Crystal  Space group  Theory  Shear modulus G [GPa]
PtPb₆₄  R3̄m  ML-DFT-PBEsol  15